# Properties predicted by machine learning for possibly hypothetical materials (not calculations)

1. K3CaNp2Cr5O21 (P-1): ML-r²SCAN+U shear modulus 19.3 GPa
2. 4H-SiC channel with an a-Ba0.7B0.3O1.15 dielectric: ML-r²SCAN with hybrid band edges (remark: a learned potential made the glass; this method failed a lab check) conduction band discontinuity ΔE_c (positive if higher in Ba0.7B0.3O1.15) 0.02 eV